Rough figures, taken from calculations and perturbed at random.

Within approximate DFT (r2SCAN), the E_rel (replacing In, InP atomic layer 3, ref. main interface site) for substitutional Sc on the Ga or In site at the In0.5Ga0.5As/InP(001) heterointerface (1.43×10¹⁴ cm⁻²) comes to about 0.0 eV.
In approximate DFT (r2SCAN), the ΔE_seg (In0.5Al0.5As bulk → interface) associated with N in place of As at the interface of In0.5Al0.5As on In0.5Ga0.5As(001) (1.44×10¹⁴ per cm²) is about -0.03 eV.
Here the conduction band discontinuity ΔE_c (positive if higher in AlAs0.6875Sb0.3125) for the InxGa1−xAs (x = 0.625)–AlAs1−xSbx (x = 0.3125) heterointerface, (001) orientation, at the in-plane lattice constant of InP is given by approximate HSE06 + SOC as 0.91 eV.
The approximate hybrid DFT (HSE06) E_b for (Mg_Ti-H_i)′ formed from Mg_Ti′′ + H_i^{•} (energy released on pairing) for a pair made of Mg substituting for Ti and interstitial H in anatase (TiO2) is about 0.32 eV.
When substitutional N on the As or P site at the In0.5Ga0.5P/GaAs(001) heterointerface (1.56×10¹⁴ cm⁻²) is treated with approximate DFT (r2SCAN), the site-energy difference ΔE (In0.5Ga0.5P interior − GaAs interior) is about -0.25 eV.
The value we adopt for the approximate r²SCAN+rVV10 with HSE06 band edges valence band discontinuity ΔE_v (positive if higher in FeSe2) of Pnnm FeSe2(010) on P-3m1 Ge2Sb2Te5(0001) is about 0.09 eV.
The approximate hybrid DFT (HSE06) number for the metastable donor ionization energy (+1/0) of a pair made of Nb substituting for Zr and Sr substituting for Zr in monoclinic ZrO2 (remark: the host may rearrange around Nb_Zr–Sr_Zr(+1)) is 3.95 eV.
